Values estimated by a neural network for materials that may not exist (not simulated directly):

When a N atom occupying a Te lattice site (NTe) in FTe3 in P2_1/c is calculated with ML-DD-RSH-CAM (remark: further charges may be stable), the acceptor level (0/1−) above Ev is 0.31 eV.
We ran ML-r²SCAN+rVV10 on a VS2 contact to 1L GaTe and found that its energy per unit area to separate the interface into unrelaxed slabs is 0.27 J/m².
We ran ML-r²SCAN+rVV10 on monoclinic TaSb2(001)/orthorhombic Bi2MoO6(100) (remark: this method failed a lab check) and found that its separation work is 2.38 J/m².
When Ca3SiO4Cl2 in P-1 is calculated with ML-DFT-r2SCAN, the predicted energy band gap is 5.49 eV.
When lanthanum nickel iridium germanide (La2Ni3IrGe4) in P4mm is calculated with ML-DFT-r2SCAN, the predicted energy band gap is 0.00 eV.
We ran ML-DFT-r2SCAN on the (100) Ra6TaAgAs4O19 surface in P4/mbm and found that its valence band maximum below the vacuum level is 4.28 eV.
We ran ML-DFT-r2SCAN on lead zinc fluoride (PbZn2F6) in P-31m and found that its electron effective mass m* is 0.61 m0.
When the Ca self-interstitial (Ca(i)) in calcium tin sulfide (Ca2SnS4) in P-1 is calculated with ML-r²SCAN with HSE06 band edges (remark: further charges may be stable), the donor level (1+/0) above Ev is 2.12 eV.